{"compound": "hexagonal Ge1 Sn2 Te2", "space_group": "P63/mmc", "method": "ML-r2SCAN+D4", "shear modulus [GPa]": 18}